Estimates, from a fitted model

For each compound: ML-estimated dielectric constant; ML-estimated total thermal conductivity [W/(cm K)]; ML-estimated band gap [eV]
Ag$_{2}$Se$_{0.3}$S$_{0.7}$: 19 0.00280 0.64
K$_{0.04}$Sr$_{2}$Li$_{0.96}$InB$_{4}$O$_{10}$: 9 0.0197 4.8
AlSe (aluminum monoselenide): 8 0.143 2.3
Ba2HoNbCe0.0005La0.0175O6.036: 40 0.0280 3.8
Sr$_{3}$Cr$_{2}$WO$_{9}$: 21 0.0340 1.9
LiNbNiO$_{4}$ (P4$_{3}$22): 14 0.0271 2.9
Sr$_{3}$HgSb$_{12}$O$_{34}$: 14 0.0381 3.4
InMn$_{2}$Se$_{2}$(PSe$_{4}$): 13 0.0176 1.9
AgTa$_{0.6}$Nb$_{0.4}$O$_{3}$: 410 0.0199 2.8
Li2TiZnO4: 11 0.0338 4.1
EuBe$_{2}$P$_{2}$: 14 0.089 1.0
Au$_{5}$NO$_{10}$: 8 0.0436 2.0
Ba3Eu4S11Si2: 11 0.0114 2.3
Ca$_{2}$Cd(BrO)$_{2}$: 11 0.0225 4.2
Sc$_{3}$S$_{2}$NO: 18 0.0452 2.4
Ba$_{6}$LaBi$_{3}$I$_{2}$O$_{11}$: 18 0.0093 2.7